Estimates for ideal, clean interfaces

According to ML-estimated r2SCAN+rVV10, P213 CoSi(110) on Cmce Ba5Sb4(201) (remark: this method failed a lab check: work of separation) has an ideal work of separation (W<sub>sep</sub>) of 1.5 J/m^2.

According to ML-estimated r2SCAN+rVV10, an orthorhombic ZrSi(001)/tetragonal Zr<sub>3</sub>GeO<sub>8</sub>(101) stack (remark: this method failed a lab check: work of separation) has an ideal work of separation (W<sub>sep</sub>) of 1.8 J/m^2.

At the ML-estimated r2SCAN+rVV10 level, P-3m1 Ag2F(10-10) on Cmc21 Rb2S3(110) (remark: this method failed a lab check: work of separation) shows an ideal work of separation (W<sub>sep</sub>) of 0.7 J/m^2.

At the ML-estimated r2SCAN+rVV10 level, P-3m1 CaMg2Bi2(0001) on R-3m BaSiF6(11-20) shows an ideal work of separation (W<sub>sep</sub>) of 0.5 J/m^2.